Machine-learning estimates, not calculations

When the Si-vacancy pair (Si_Sn–Va_O) in tetragonal SnO is calculated with estimated hybrid DFT (HSE06), the pairing energy (> 0 is attractive) for neutral defects is 0.08 eV.
When interstitial Si diffusion in bixbyite In₂O₃ (q=+2) is calculated with ML-hybrid DFT (HSE06), the migration barrier is 1.6 eV.
When Cd on Si's site next to a vacancy of N in Si2N2O in Cmc21 is calculated with ML-estimated hybrid DFT (HSE06) (remark: shallow levels aren't counted), the (3-/2-) level relative to the valence band maximum is 5.66 eV.
When the Be-N pair (Be_Sc–Nᵢ) in bixbyite Sc₂O₃ is calculated with ML-predicted hybrid DFT (HSE06), the pairing energy (> 0 is attractive) for Be_Sc⁻ + Nᵢ⁺ ⇌ (Be_Sc–Nᵢ)⁰ is 1.72 eV.
We ran ML-predicted hybrid DFT (HSE06) on the C-O pair (C_La–Oᵢ) in hexagonal La₂O₃ and found that its pairing energy (> 0 is attractive) for C_La³⁻ + Oᵢ²⁻ ⇌ (C_La–Oᵢ)⁵⁻ is 0.11 eV.
We ran ML-estimated hybrid DFT (HSE06) on the Au-Bi pair (Au_C–Bi_C) in diamond (C) and found that its pairing energy (> 0 is attractive) for E_F at midgap is 4.36 eV.
We ran ML-predicted hybrid DFT (HSE06) on the La-Cr pair (La_Hf–Crᵢ) in baddeleyite-type HfO₂ (remark: shallow levels aren't counted) and found that its (0/+) level relative to the valence band maximum is 3.02 eV.
We ran surrogate hybrid DFT (HSE06) on Mg on Ga's site next to interstitial Cr in wurtzite GaN in P63mc and found that its pairing energy (> 0 is attractive) for E_F at the VBM is 1.85 eV.
We ran ML-predicted hybrid DFT (HSE06) on the Mo-Si pair (Mo_Al–Si_Al) in wurtzite AlN and found that its pairing energy (> 0 is attractive) for E_F at the VBM is -1.69 eV.
When As on Si's site next to interstitial Li in alpha-quartz SiO2 in P3221 is calculated with surrogate hybrid DFT (HSE06), the pairing energy (> 0 is attractive) for As_Si⁰ + Liᵢ⁺ ⇌ (As_Si–Liᵢ)⁺ is 0.31 eV.
When the As-Ni pair (As_O–Niᵢ) in monoclinic ZrO₂ is calculated with ML-estimated hybrid DFT (HSE06), the pairing energy (> 0 is attractive) for As_O⁻ + Niᵢ⁰ ⇌ (As_O–Niᵢ)⁻ is 0.75 eV.
We ran ML-estimated hybrid DFT (HSE06) on the Ti-vacancy pair (Ti_Zn–Va_In) in monoclinic InGaZnO₄ in P2/m, no. 10 (ordered alloy phase) and found that its pairing energy (> 0 is attractive) for Ti_Zn²⁺ + Va_In⁰ ⇌ (Ti_Zn–Va_In)²⁺ is 0.22 eV.
We ran ML-predicted hybrid DFT (HSE06) on the Ga-K pair (Ga_O–Kᵢ) in monoclinic Ga₂O₃ (remark: shallow levels aren't counted) and found that its (2+/4+) level relative to the valence band maximum is 2.11 eV.
When the Ca-Si pair (Ca_B–Si_B) in h-BN is calculated with surrogate hybrid DFT (HSE06), the pairing energy (> 0 is attractive) for neutral defects is 3 eV.
We ran ML-predicted hybrid DFT (HSE06) on F on As's site next to Fe on Al's site in zinc-blende AlAs in F-43m and found that its pairing energy (> 0 is attractive) for neutral defects is 1.12 eV.
We ran estimated hybrid DFT (HSE06) on the Na-Se pair (Na_Y–Se_O) in cubic Y₂O₃ (remark: shallow levels aren't counted) and found that its (2-/-) level's depth below the conduction band minimum is 3.35 eV.
We ran ML-hybrid DFT (HSE06) on interstitial Au diffusion in bulk 2H-WSe₂ (q=+1) and found that its migration barrier is 0.76 eV.
When the Hf-La pair (Hf_Be–La_Be) in α-BeO is calculated with surrogate hybrid DFT (HSE06) (remark: shallow levels aren't counted), the (0/+) level's depth below the conduction band minimum is 2.08 eV.
When migration of the Y_Si–Va_Si pair in 3C-SiC (q=0) is calculated with surrogate DFT (r2SCAN), the migration barrier is 5.29 eV.
We ran ML-estimated hybrid DFT (HSE06) on Sc on Hf's site next to Y on Hf's site in HfSiO4 in I41/amd and found that its pairing energy (> 0 is attractive) for neutral defects is 0.37 eV.
When Ga on Al's site next to Re on Al's site in θ-Al2O3 in C2/m is calculated with ML-estimated hybrid DFT (HSE06) (remark: shallow levels aren't counted), the (+/2+) level relative to the valence band maximum is 2.31 eV.
When the Cu-Mn pair (Cuᵢ–Mnᵢ) in Ge-I is calculated with ML-predicted hybrid DFT (HSE06) (remark: shallow levels aren't counted), the (+/2+) level relative to the valence band maximum is 0.35 eV.
We ran ML-estimated hybrid DFT (HSE06) on the vacancy-F pair (Va_Hf–Fᵢ) in monoclinic HfZrO₄ in Pc, no. 7 (ordered alloy phase) and found that its pairing energy (> 0 is attractive) for Va_Hf⁴⁻ + Fᵢ⁻ ⇌ (Va_Hf–Fᵢ)⁵⁻ is 0.33 eV.
When the N-Ti pair (N_As–Ti_B) in cubic BAs is calculated with ML-hybrid DFT (HSE06), the pairing energy (> 0 is attractive) for N_As⁻ + Ti_B⁰ ⇌ (N_As–Ti_B)⁻ is 1.58 eV.
When Sn on Si's site next to interstitial Mn in diamond cubic Si in Fd-3m is calculated with surrogate hybrid DFT (HSE06), the pairing energy (> 0 is attractive) for E_F at midgap is 0.17 eV.
We ran surrogate hybrid DFT (HSE06) on the Lu-Ti pair (Lu_Ge–Ti_Ge) in hexagonal GeO₂ and found that its pairing energy (> 0 is attractive) for Lu_Ge⁺ + Ti_Ge⁰ ⇌ (Lu_Ge–Ti_Ge)⁺ is 0.62 eV.
We ran ML-hybrid DFT (HSE06) on the Sn-H pair (Sn_Si–Hᵢ) in beta-Si₃N₄ in P6₃/m, no. 176 (remark: shallow levels aren't counted) and found that its (3-/-) level relative to the valence band maximum is 5.14 eV.
When the C-H pair (C_Ge–Hᵢ) in zinc-blende SiGe (ordered alloy phase) is calculated with estimated hybrid DFT (HSE06), the pairing energy (> 0 is attractive) for C_Ge⁰ + Hᵢ⁰ ⇌ (C_Ge–Hᵢ)⁰ is 1.34 eV.
When migration of the Fe_Mg–Va_Mg pair in rock-salt MgO (q=0) is calculated with surrogate hybrid DFT (HSE06), the migration barrier is 2.8 eV.
When the F-Co pair (F_S–Coᵢ) in 2H-WS₂ in P6₃/mmc, no. 194 is calculated with surrogate hybrid DFT (HSE06), the pairing energy (> 0 is attractive) for E_F at midgap is 0.38 eV.
We ran surrogate hybrid DFT (HSE06) on the Be-Li pair (Be_Zn–Li_Zn) in wurtzite ZnO and found that its pairing energy (> 0 is attractive) for E_F at the CBM is 0.03 eV.
We ran ML-predicted hybrid DFT (HSE06) on Mg on Sn's site next to interstitial N in rutile SnO2 in P42/mnm and found that its pairing energy (> 0 is attractive) for neutral defects is 4.01 eV.